{"compound": "tetragonal Ba₂RuO₅", "space_group": "#123", "method": "ML-HSE06", "estimated energy band gap [eV]": 1.3}
{"compound": "MgB₂/ZnS (001) stack", "method": "ML-r2SCAN", "interface energy per unit area [J/m^2]": 0.2}
{"compound": "Ba3ZnS3O9", "space_group": "R-3", "method": "ML-r2SCAN+rVV10", "B0 [GPa]": 69}
{"compound": "triclinic Al₂GeO₅", "space_group": "#2", "system": "Ni_Al", "method": "ML-DD-RSH-CAM", "remark": "further charges may be stable", "(0/−1) level relative to the valence band maximum [eV]": 2.6}
{"compound": "monolayer MoS₂ channel with an amorphous Lu₂O₃ dielectric", "method": "ML-r2SCAN with hybrid band edges", "remark": "a learned potential made the glass; this method failed a lab check", "electron barrier from the semiconductor into the insulator [eV]": 3.2}
{"compound": "interface of β-Ga₂O₃ with β-(AlₓGa₁₋ₓ)₂O₃ (x = 0.125) grown on β-Al₀.₇₅In₀.₂₅GaO₃(2̄01)", "method": "an ML model of a dielectric-dependent hybrid + SOC", "remark": "this method failed a lab check", "hole barrier from the first layer into the second layer [eV]": 0.0}
{"compound": "monoclinic Bi₄Si₅O₁₄(SbO₄)", "space_group": "#6", "method": "ML-HSE06", "estimated energy band gap [eV]": 1.9}
{"compound": "TiNiCuGa", "space_group": "F-43m", "method": "ML-PBEsol", "room-temperature resistivity [μΩ-cm]": 49}
{"compound": "BePt/amorphous SiO₂", "method": "ML-r2SCAN", "remark": "a learned potential made the glass; this method failed a lab check", "effective work function [eV]": 4.3}
{"compound": "glassy Te₀.₃₉Sb₀.₃₇Se₀.₁₈Ga₀.₀₆", "method": "ML-r2SCAN+D3", "remark": "a learned potential made the glass", "estimated band gap excluding tail states [eV]": 1.1}
{"compound": "hexagonal Lu₄HfV₆Ru₃N₂", "space_group": "#194", "method": "ML-r2SCAN", "shear modulus G [GPa]": 71}
{"compound": "triclinic Mn₃AlB₃O₁₂", "space_group": "#1", "method": "ML-r2SCAN+U", "B0 [GPa]": 199}
{"compound": "glassy tantalum magnesium oxynitride (Mg/(Ta+Mg) = 0.45, N/(N+O) = 0.29)", "method": "ML-r2SCAN", "remark": "a learned potential made the glass", "energy of formation [eV per atom]": -2.3}
{"compound": "monoclinic Na₂PdO₃", "space_group": "#12", "system": "(311̄)-oriented surface", "method": "ML-r2SCAN", "γ_surf [J/m^2]": 1.1}
{"compound": "amorphous La53Si35Ta12 oxide", "method": "an ML model of a learned potential", "mass per unit volume [g cm⁻³]": 5.4}
{"compound": "tetragonal KBeAlAs₂", "space_group": "#119", "method": "ML-HSE06, on the structure from r2SCAN+rVV10", "ε∞ (HSE06)": 7.1}